NZP-type KHf2(PO4)3, temperature: 300 K
functional: ML-r2SCAN
median speed (heat carriers): 2.33 km/s

monoclinic Rb9CdSnP4N (Cc), temperature: 300 K
functional: ML-r²SCAN+rVV10
median speed (heat carriers): 1.56 km/s

cubic K8SnP4 (Fd-3m), temperature: 300 K
functional: ML-r2SCAN
median speed (heat carriers): 2.13 km/s

orthorhombic Rb2Cd5As4 (Cmcm), temperature: 300 K
functional: ML-r2SCAN
median speed (heat carriers): 1.60 km/s

Ra2GaGeN (P21/m), at 300 K
functional: ML-r²SCAN+rVV10
median speed (heat carriers): 1.63 km/s

Au2SeS (Cm), at 300 K
functional: ML-r²SCAN+rVV10
median speed (heat carriers): 1.59 km/s

Y2AlAgPbS6 (C2/m), at 300 K
functional: ML-r2SCAN
median speed (heat carriers): 1.76 km/s

monoclinic ZnBeSe2 (Cm), temperature: 300 K
functional: ML-r2SCAN
median speed (heat carriers): 2.54 km/s

rhombohedral Ba3TiS6 (R3), temperature: 300 K
functional: ML-r2SCAN
median speed (heat carriers): 1.92 km/s

triclinic PbSbAsO4 (P-1), temperature: 300 K
functional: ML-r2SCAN
median speed (heat carriers): 1.53 km/s

monoclinic ZnIn2Se2O2 (C2), temperature: 300 K
functional: ML-r²SCAN+rVV10
median speed (heat carriers): 2.00 km/s

orthorhombic Cd2ZnTe3 (Pmma), temperature: 300 K
functional: ML-r2SCAN
median speed (heat carriers): 1.53 km/s

tetragonal Hf2FeRuSb2 (I-42d), temperature: 300 K
functional: ML-r2SCAN
median speed (heat carriers): 2.46 km/s

monoclinic NiSc4O7 (C2/c), temperature: 300 K
functional: ML-r2SCAN
median speed (heat carriers): 3.95 km/s

monoclinic RhSbO4 (P21/c), temperature: 300 K
functional: ML-r2SCAN
median speed (heat carriers): 3.66 km/s

InCr2PO6 (R3), at 300 K
functional: ML-r²SCAN+U
median speed (heat carriers): 3.89 km/s